{"compound": "AlSb(001) contacted by MoIr3", "method": "ML-r2SCAN with HSE06 band edges", "remark": "this method failed a lab check", "electron Schottky barrier [eV]": 1.1}
{"compound": "Ga2AsSb(110) contacted by HfRu", "method": "ML-r2SCAN with HSE06 band edges", "remark": "this method failed a lab check", "electron Schottky barrier [eV]": 0.0}
{"compound": "Si(111) contacted by TiAl, with segregated Ge", "method": "ML-r2SCAN with HSE06 band edges", "remark": "this method failed a lab check", "electron Schottky barrier [eV]": 0.4}
{"compound": "AlGaN2(000-1) contacted by Ta", "method": "ML-r2SCAN with HSE06 band edges", "remark": "this method failed a lab check", "electron Schottky barrier [eV]": 1.5}
{"compound": "MgY on GaAs(110)", "method": "ML-r2SCAN with HSE06 band edges", "remark": "this method failed a lab check", "electron Schottky barrier [eV]": 0.5}
{"compound": "AlSb(001) contacted by VIr", "method": "ML-r2SCAN with HSE06 band edges", "remark": "this method failed a lab check", "electron Schottky barrier [eV]": 1.0}
{"compound": "GaAs(110) contacted by PtTe2", "method": "ML-r2SCAN with HSE06 band edges", "remark": "this method failed a lab check", "electron Schottky barrier [eV]": 0.8}
{"compound": "c-BN(110) contacted by NbSi2", "method": "ML-r2SCAN with HSE06 band edges", "remark": "this method failed a lab check", "electron Schottky barrier [eV]": 2.8}
{"compound": "4H-SiC(000-1) contacted by ZrIr3", "method": "ML-r2SCAN with HSE06 band edges", "remark": "this method failed a lab check", "electron Schottky barrier [eV]": 1.3}
{"compound": "InAs(110) contacted by Ta2Ni", "method": "ML-r2SCAN with HSE06 band edges", "remark": "this method failed a lab check", "electron Schottky barrier [eV]": -0.4}
{"compound": "Ge(001) contacted by ScB2", "method": "ML-r2SCAN with HSE06 band edges", "remark": "this method failed a lab check", "electron Schottky barrier [eV]": 0.4}
{"compound": "GaAs(110) contacted by Ti2Pd", "method": "ML-r2SCAN with HSE06 band edges", "remark": "this method failed a lab check", "electron Schottky barrier [eV]": 0.4}
{"compound": "Zr5Si3 on β-Ga2O3(100)", "method": "ML-r2SCAN with HSE06 band edges", "remark": "this method failed a lab check", "electron Schottky barrier [eV]": 0.1}
{"compound": "PdAs2 on N-terminated diamond(001)", "method": "ML-r2SCAN with HSE06 band edges", "remark": "this method failed a lab check", "electron Schottky barrier [eV]": 3.2}
{"compound": "AlGaN2(0001) contacted by ScRe2", "method": "ML-r2SCAN with HSE06 band edges", "remark": "this method failed a lab check", "electron Schottky barrier [eV]": 1.0}
{"compound": "Ge(111) contacted by Mo3S4", "method": "ML-r2SCAN with HSE06 band edges", "remark": "this method failed a lab check", "electron Schottky barrier [eV]": 0.5}
{"compound": "TaAl3 on AlGaAs2(110)", "method": "ML-r2SCAN with HSE06 band edges", "remark": "this method failed a lab check", "electron Schottky barrier [eV]": 0.7}
{"compound": "InP(110) contacted by Ru2B3", "method": "ML-r2SCAN with HSE06 band edges", "remark": "this method failed a lab check", "electron Schottky barrier [eV]": 0.2}
{"compound": "Ca5Sb3 on InAlAs2(001)", "method": "ML-r2SCAN with HSE06 band edges", "remark": "this method failed a lab check", "electron Schottky barrier [eV]": 0.3}
{"compound": "ZnTe(001) contacted by YH2", "method": "ML-r2SCAN with HSE06 band edges", "remark": "this method failed a lab check", "electron Schottky barrier [eV]": 0.6}
{"compound": "ZnSe(001) contacted by Hf2Ga", "method": "ML-r2SCAN with HSE06 band edges", "remark": "this method failed a lab check", "electron Schottky barrier [eV]": 1.0}
{"compound": "TaC on AlGaN2(10-10)", "method": "ML-r2SCAN with HSE06 band edges", "remark": "this method failed a lab check", "electron Schottky barrier [eV]": 1.5}
{"compound": "InGaAs2(001) contacted by YSn3", "method": "ML-r2SCAN with HSE06 band edges", "remark": "this method failed a lab check", "electron Schottky barrier [eV]": -0.4}
{"compound": "4H-SiC(0001) contacted by V2C", "method": "ML-r2SCAN with HSE06 band edges", "remark": "this method failed a lab check", "electron Schottky barrier [eV]": 1.3}